Estimates, from a fitted model

For each compound: ML-estimated S-wave velocity [km s⁻¹]; ML-estimated room-temperature thermal conductivity [W/m·K]; ML-estimated coefficient of linear thermal expansion [10⁻⁶/K]; ML-estimated volume per atom [Å³/atom]
Ti3SiN, 4.88 19 9 13.15
Ti5.024Si2.52Ru0.0182Al0.4378, 4.50 9 10 15.61
Mg3S0.5Bi1.5, 1.86 1.3 19 25.8
Na6MoPbO7, 2.64 1.5 25 13.67
MnNi1.58Co0.42As2, 2.48 9 15 14.06
YWMn, 2.30 5.2 9 18.92
BaGeB2O6, 3.25 4.0 9 11.67
BaFe1.86Co0.14As2, 2.49 2.1 14 20.4
CoMo2, 3.08 19 8 13.85
F2, 1.38 2.3 44 15.15
RbIBrCl3, 1.19 0.43 45 33.7
Ca3Cr2(TeO4)3, 2.88 2.1 11 14.36
K8Zn15.47Cu2.53Sb28 (Pm-3n, #223), 1.92 3.4 20 28.2
Ag2Se0.94S0.06, 1.20 0.27 21 20.3
HfCoBi, 2.32 9 9 19.34
SbAsTe3, 1.71 0.9 18 30.1
Rb3Mg2Cl7, 2.20 1.2 30 26.8
Ba3Sb2, 1.72 0.9 18 42.0
Zr1.12Ir0.98Sb0.864S0.036, 2.52 6.7 7.1 20.1
V2Cu3, 2.78 33 13 12.60
Au0.92Ni0.08, 1.24 120 15 16.46
BaAl2H4O6, 2.94 1.7 15 10.57
Pd17O15, 2.11 17 6.0 12.27
V2GaC, 4.26 31 9 11.96